Crystal, Symmetry, Method, Result
CoPS4, C2/c, ML-r²SCAN+rVV10 and r²SCAN, infrared intensity sum 1877 km/mol
Ba3Sr2Ga20O35 (barium strontium gallium oxide), #6, ML-r²SCAN, vibrational energy at 0 K 67.0 meV atom⁻¹